La5AlSe4(121) surface (space group I4/m); ML-r2SCAN+rVV10; workfunction 2.8 eV
bilayer PtTeSe; ML-r2SCAN+rVV10 (remark: this method failed a lab check); reversible work of separation per unit interface area 0.39 J m⁻²
PdSi (101) (Pnma)/Cu2CdSiTe4 (001) (I-42m) contact; ML-r2SCAN+rVV10 with HSE06 band edges (remark: this method failed a lab check); n-type SBH 0.5 eV
Al6P4O15 (space group C2/c); ML-HSE06; predicted bandgap energy 5.2 eV
Nb5Fe3(100) surface (space group P4/mmm); ML-RPBE; H adsorption energy (RPBE) -0.7 eV
Ba2Ca5Mn2As3N3 (space group I4mm); ML-r²SCAN; incompressibility 59 GPa
GaPoCl (space group P3c1), (0001) surface; ML-r2SCAN+D4; E_surf 0.1 J m⁻²
Ca2MgMoO6 (space group P-1); ML-r²SCAN; hole mass 4 mₑ